Rb6SeS2 (Immm) was studied in ML-r2SCAN, where its shear modulus μ equals 6.5 GPa.

U2Fe2Sn (P4/mbm, no. 127) was studied in ML-r2SCAN, where its ħω_p equals 2.75 eV.

Cs3GdI6 (C2) was studied in ML-HSE06, where its predicted band-gap energy equals 4.22 eV.

A dilute solid solution of copper in bcc niobium was studied in ML-r2SCAN, where its ΔH_sol (elemental solute reference) equals 0.46 eV.

Within ML-r2SCAN+rVV10, P63/mmc C(0001) on Pnma NiSi(001) (remark: this method failed a lab check) is found to have a work per unit area to separate the interface into two free surfaces of 0.39 J/m².

CdS(0001) with a WB2 overlayer was studied in ML-r2SCAN with HSE06 band edges (remark: this method failed a lab check), where its electron injection barrier equals 0.01 eV.

amorphous Zn0.52Sn0.37Ga0.06Si0.05O1.45 was studied in ML-r2SCAN (remark: a learned potential made the glass), where its low-frequency dielectric constant equals 13.7.

Within ML-r2SCAN+rVV10, Y3Ge4Bi3Te15 (P-1) is found to have a predicted band-gap energy of 0.83 eV.